Neural-network predictions (not simulated directly):

Formula, Space group, Theory, G-modulus [GPa]
TiV3Zn2Cr4Co6, "P4/mmm, #123", ML-r²SCAN, 93
LaMoO3, R-3c, ML-r²SCAN+U, 59
AgCuSnAlSe4, "Cm, #8", ML-r²SCAN+rVV10, 13
Hf2Zn2In2Pd3Pt, "I-4m2, #119", ML-r²SCAN, 38
Nb3B, "Pnma, #62", ML-GGA-PBEsol, 90
TiCr8Al2, C2/m, ML-r²SCAN, 92
Al13V3Mo3W, "Ibam, #72", ML-r²SCAN, 106
BiGaTe2, "R3m, #160", ML-r²SCAN, 11